ML estimates for materials that may not exist (not simulated directly)

Within ML-r2SCAN+rVV10, La (111) on top of rock salt-type NbC (001) (remark: this method failed a lab check) is found to have a W_sep of 2.40 J/m2.

Within ML-r2SCAN, glassy Si33.1Mg4.5O45.5N16.8 (remark: a learned potential made the glass) is found to have a predicted band gap E_g including band-tail states of 3.72 eV.